Estimates for ideal, clean interfaces

cubic Laves phase YPt2(100) on tetragonal titanium hydride (101)
functional: ML-r²SCAN+rVV10
W_sep: 2.46 J/m^2

hexagonal SrAg5(0001) on tetragonal praseodymium oxybromide (001)
functional: ML-r²SCAN+rVV10
remark: this method failed a lab check: work of separation
W_sep: 0.4 J/m^2